LaScO3/PbZr0.5Sn0.5O3 heterostructure, strained to PbZr0.5Sn0.5O3 (001); an ML model of a dielectric-dependent hybrid + spin-orbit coupling (remark: this method failed a lab check); hole barrier from the first layer into the second -0.68 eV